Values estimated by a neural network for real and hypothetical materials (not first-principles results):

* melt-quenched amorphous silicon yttrium boron oxide (Y/(Si+Y+B) = 0.23, B/(Si+Y+B) = 0.07): ML-r2SCAN+rVV10 (remark: a learned potential made the glass) Young's modulus 70 GPa
* (001) tetragonal CuRuAsO surface (P4/nmm): ML-RPBE adsorption energy of H by RPBE -0.04 eV
* InSbO4 (P21/c), W on Sb's site: ML-DD-RSH-CAM (remark: further charges may be stable) transition level above valence band (+1/0) 3.53 eV
* orthorhombic BaCaCuGe₂Si (Fmmm): ML-DFT (r2SCAN) plasma frequency 1.57 eV
* crystalline Zr3Nb on amorphous HfSiO4: ML-DFT (r2SCAN) (remark: a learned potential made the glass) unrelaxed work of separation 3.07 J/m²
* orthorhombic BaTa₂O₆ (Pnma), interchange of one Ba atom and one Ta atom, charge: 0: ML-DFT (r2SCAN) energy to exchange two nearby atoms 6.63 eV
* tetragonal BaCu₂O₂(001)/cubic RbBr(100) stack: ML-r2SCAN+rVV10 with HSE06 band edges valence offset (film less substrate) 2.59 eV
* MgSc3InGa4HfO15 (P21): ML-DFT (r2SCAN) (remark: without LO-TO splitting) top optical phonon 743 cm⁻¹
* bilayer TaGeTe: ML-r2SCAN+rVV10 (remark: this method failed a lab check) work of separation 0.400 J/m²
* (211) cubic Mn₃Sb surface (Pm-3n): ML-DFT (LDA) work function 4.34 eV
* film of crystalline Zr₃NbC₄ on a-Al₂O₃: ML-DFT (r2SCAN) (remark: a learned potential made the glass) unrelaxed work of separation 1.38 J/m²
* MgGeAs2 (I-42d), interstitial Mg: ML-r2SCAN with HSE06 band edges (remark: further charges may be stable) transition level above valence band (+1/0) 1.45 eV